P63mc CdS(10-10) on P4/nmm Bi2OS2(001) / ML-r²SCAN+rVV10 with HSE06 band edges / VBO (CdS relative to Bi2OS2) -0.58 eV
tetragonal PbTiO3(100)/KGa3(110) interface / ML-r²SCAN+rVV10 with HSE06 band edges / VBO (PbTiO3 relative to KGa3) -2.58 eV